Estimated by a model fitted to DFT

β-Ga2O3, interstitial F next to S substituting for O by surrogate HSE06 (remark: shallow levels aren't counted) → CBM-referenced depth of ε(+3/+1) 2.79 eV
bixbyite Y2O3, complex of a single Na atom replacing Y and substitutional As on the O site at nearest-neighbour separation by ML-predicted HSE06 → fixed-charge binding energy (q = -1) 1.38 eV
TiSi2 (space group Fddd), migration of interstitial F, C54 by surrogate r2SCAN → energy barrier for diffusion (excluding formation) 0.9 eV
rutile SnO2 (space group P42/mnm), first-neighbour pair formed by Be on the Sn sublattice and a single O vacancy by ML-HSE06 (remark: shallow levels aren't counted) → transition level above valence band (+1/0) 0.79 eV
wurtzite BeO, nearest-neighbor pair of yttrium replacing a beryllium atom and tungsten at a beryllium site by ML-predicted HSE06 → pair binding energy at total charge -3 1.47 eV
wurtzite GaN, complex of a Te_N substitution and a Be interstitial by surrogate HSE06 → pair binding energy (Te_N(+1) + Be_i(+2) → Te_N–Be_i(+3)) -0.86 eV
m-ZrO2, W on the Zr site beside Nb replacing a Zr atom by ML-estimated HSE06 (remark: shallow levels aren't counted) → energy of the +3/+2 transition below the conduction band bottom 2.36 eV
hafnon (HfSiO4), vacancy on the O sublattice as a nearest neighbour of S occupying one O site by surrogate HSE06 → binding energy associated with S_O(0) + v_O(-3) → S_O–v_O(-3) 0.89 eV
InGaZnO4 (space group P2/m), tungsten migration by the interstitial mechanism, ordered crystalline, charge +3 by estimated r2SCAN → rate-limiting migration barrier 1.24 eV
low quartz (SiO2), C at a site normally held by O directly beside the P_O substitutional defect by ML-estimated HSE06 (remark: shallow levels aren't counted) → +2/+1 thermodynamic level (from VBM) 1.42 eV
sphalerite-type CdTe, As_Cd-Mg_Cd complex by ML-estimated HSE06 (remark: shallow levels aren't counted) → +1/-1 ionization level above the VBM 1.16 eV
c-Si, C_i-Cr_i complex by ML-predicted HSE06 → binding energy (positive if they attract) (C_i(-1) + Cr_i(+1) → C_i–Cr_i(0)) 2.08 eV
ZrSiO4 (space group I41/amd), Fe substituting for Si paired with In replacing a Si atom by estimated HSE06 (remark: shallow levels aren't counted) → ε(-1/-2) above the valence band maximum 2.09 eV
4H-SiC (space group P63mc), complex of a Be atom at an interstitial site and a F_i interstitial by ML-HSE06 (remark: shallow levels aren't counted) → location of ε(+1/-1) above the valence band edge 2.63 eV
diamond-cubic Ge, P at a Ge site next to a Li atom at an interstitial site by ML-predicted HSE06 → binding energy (positive if they attract) (Fermi level at the valence band's top) -0.38 eV
m-HfO2, Na_Hf-S_O complex by estimated HSE06 (remark: shallow levels aren't counted) → transition level above valence band (+1/-1) 2.42 eV
C (space group Fd-3m), vanadium (V, which isn't a vacancy) on C's site next to interstitial Co by estimated HSE06 hybrid DFT (remark: shallow levels aren't counted) → (+/0) thermodynamic transition level above the valence band edge 2.5 eV
wurtzite AlN (space group P63mc), Be_i-N_i complex by estimated HSE06 → binding energy (Fermi level at the valence band's top) -1.67 eV
bixbyite In2O3 (space group Ia-3), complex of F substituting for O and an extra, interstitial Li atom by ML-predicted HSE06 → binding energy for F_O(+1) + Li_i(+1) → F_O–Li_i(+2) -0.35 eV
GaAs, interstitial Fe atom in charge state +3, zinc-blende by surrogate r2SCAN → migration energy 0.84 eV
hexagonal La2O3, Zr on La's site next to interstitial Ni by ML-predicted HSE06 → fixed-charge binding energy (q = +1) 0.53 eV
α-SnO (space group P4/nmm), complex of Sr incorporated on the Sn sublattice and vanadium at an interstitial site by ML-HSE06 (remark: shallow levels aren't counted) → (+2/+1) level relative to the valence band maximum 0.5 eV
zinc-blende ZnTe, Co(i) in the +1 charge state by ML-estimated r2SCAN → hopping barrier for long-range diffusion 0.54 eV
β-Si3N4, Ga_N-O_N complex by ML-predicted HSE06 → equilibrium binding energy at the conduction band's bottom -0.92 eV
quartz-type GeO2, As_Ge-Cd_Ge pair by ML-predicted HSE06 → charge-conserving binding energy for As_Ge(+1) + Cd_Ge(+1) → As_Ge–Cd_Ge(+2) 0.05 eV
zinc-blende BAs, Ta_B with a neighbouring V_B [0] by surrogate r2SCAN → rate-limiting migration barrier 3.78 eV
Hf0.5Zr0.5O2 in hafnia's polar orthorhombic form, with Hf and Zr in alternate (001) planes, Be_Zr-W_Hf pair by ML-estimated HSE06 → binding energy (positive if they attract) (Be_Zr(-2) + W_Hf(+2) → Be_Zr–W_Hf(0)) 1.2 eV
antiferrodistortive SrTiO3, single Fe atom replacing Ti immediately neighbouring Mg occupying one Sr site by ML-predicted HSE06 → binding energy of the -1 complex -0.05 eV
wurtzite ZnO (space group P63mc), Ga on Zn's site next to P on Zn's site by ML-predicted HSE06 → binding energy of the +4 complex -1.29 eV
CuAu-I ordered InGaAs2 (space group P-4m2), B_In-Ca_In pair, an ordered alloy by ML-estimated HSE06 → neutral complex dissociation energy 0.16 eV
α-Al2O3, nearest-neighbor pair of a lithium interstitial and an aluminum vacancy by ML-HSE06 (remark: shallow levels aren't counted) → +2/+1 thermodynamic level (from VBM) 0.51 eV
rhombohedral YOF, vanadium interstitial migration, doubly positive by surrogate HSE → migration barrier 1.56 eV